Surrogate-model predictions

{"compound": "SiC", "space_group": "P6_3mc, No. 186", "system": "nitrogen interstitial migration, 4H, triply positive", "method": "estimated r²SCAN", "migration barrier [eV]": 1.63}
{"compound": "HfO2", "space_group": "Pca2_1, No. 29", "system": "vacancy-assisted diffusion of substitutional bromine on oxygen sites, polar orthorhombic, singly positive", "method": "surrogate r²SCAN", "migration barrier [eV]": 3.21}
{"compound": "BN", "space_group": "F-43m, No. 216", "system": "palladium interstitial migration, zinc-blende, singly positive", "method": "ML-predicted HSE06", "migration barrier [eV]": 0.98}